Rough figures, taken from calculations and perturbed at random

- baddeleyite-type HfO₂, S–Ti complex (SO–TiHf): approximate HSE06 binding energy (S_{O}× + Ti_{Hf}′ → (S_{O}–Ti_{Hf})′, energy cost of separating the pair) 0.61 eV